Task: estimate the ML-r²SCAN result for B36.7Ta2.3O60.9 glass (remark: a learned potential made the glass).
Answer: static dielectric constant 4.1

Task: estimate the ML-r²SCAN result for Ge14.7Si11.7Sn7O66.7 glass (remark: a learned potential made the glass).
Answer: static dielectric constant 6.3

Q: What does ML-r²SCAN give for Sn18.7Al11.3Ge5.3O64.8 glass (remark: a learned potential made the glass)?
A: The static dielectric constant is 12.

Q: What does ML-r²SCAN give for amorphous Ta68In32 oxide (remark: a learned potential made the glass)?
A: The static dielectric constant is 18.

Task: estimate the ML-r²SCAN result for Si18.8Bi10.1B7.2O63.8 glass (remark: a learned potential made the glass).
Answer: static dielectric constant 8

Task: estimate the ML-r²SCAN result for Ti27.4Lu7.9Zr4.4O30.2N30.2 glass (remark: a learned potential made the glass).
Answer: static dielectric constant 31

Task: estimate the ML-r²SCAN result for Sn41.6O8.8N49.6 glass (remark: a learned potential made the glass).
Answer: static dielectric constant 20

Q: What does ML-r²SCAN give for Nb24.8Sn4.4O70.8 glass (remark: a learned potential made the glass)?
A: The static dielectric constant is 22.

Task: estimate the ML-r²SCAN result for Mg21.5Zr19O59.5 glass (remark: a learned potential made the glass).
Answer: static dielectric constant 18

Task: estimate the ML-r²SCAN result for La19.8Hf11.7Zr5.1O63.4 glass (remark: a learned potential made the glass).
Answer: static dielectric constant 23

Q: What does ML-r²SCAN give for amorphous Sn43Ga26Ta19Si12 oxide (remark: a learned potential made the glass)?
A: The static dielectric constant is 13.

Q: What does ML-r²SCAN give for GeTeSe glass (atomic ratio Ge:Te:Se = 42:37:21) (remark: a learned potential made the glass)?
A: The static dielectric constant is 22.

Q: What does ML-r²SCAN give for Hf15.8Nb10.7Si5O68.5 glass (remark: a learned potential made the glass)?
A: The static dielectric constant is 16.

Q: What does ML-r²SCAN give for Hf20.7Zr14.6La5.3O21.4N38 glass (remark: a learned potential made the glass)?
A: The static dielectric constant is 27.

Task: estimate the ML-r²SCAN result for GeSbTeSe glass (atomic ratio Ge:Sb:Te:Se = 40:26:22:12) (remark: a learned potential made the glass).
Answer: static dielectric constant 33

Task: estimate the ML-r²SCAN result for amorphous Cu63Si37 oxide (remark: a learned potential made the glass).
Answer: static dielectric constant 8

Q: What does ML-r²SCAN give for Al18.5Sr11.7Hf10.1O59.7 glass (remark: a learned potential made the glass)?
A: The static dielectric constant is 12.

Q: What does ML-r²SCAN give for Zr19.4Bi8.3Hf4.9Te2.1O65.3 glass (remark: a learned potential made the glass)?
A: The static dielectric constant is 23.

Q: What does ML-r²SCAN give for amorphous Cu oxynitride with 53% N (remark: a learned potential made the glass)?
A: The static dielectric constant is 15.

Task: estimate the ML-r²SCAN result for amorphous Zn51Si49 oxynitride with 30% N (remark: a learned potential made the glass).
Answer: static dielectric constant 9

Task: estimate the ML-r²SCAN result for amorphous As15Ge9Se50Te26 (remark: a learned potential made the glass).
Answer: static dielectric constant 14

Task: estimate the ML-r²SCAN result for WGeAsSe glass (atomic ratio W:Ge:As:Se = 21:24:18:37) (remark: a learned potential made the glass).
Answer: static dielectric constant 15

Q: What does ML-r²SCAN give for SiBCO glass (atomic ratio Si:B:C:O = 40:16:38:6, 2.698 g/cc) (remark: a learned potential made the glass)?
A: The static dielectric constant is 13.

Task: estimate the ML-r²SCAN result for Al26Hf11.7O62.3 glass (remark: a learned potential made the glass).
Answer: static dielectric constant 12